1. KIr3O6 (space group No. 176): ML-DFT-r2SCAN (remark: without LO-TO splitting) maximum zone-center phonon frequency (no LO-TO splitting) 667 cm-1